Predictions of a model fitted to DFT (not calculations):

ML-r2SCAN+rVV10 with HSE06 band edges predicts that a Bi4Si3O12(100) (I-43d)/CuFeO2(01-12) (R-3m) stack has a valence offset (film less substrate) of -1.90 eV.
ML-r²SCAN gives Er2Be6Si in P-3m1 a bulk modulus of 97 GPa.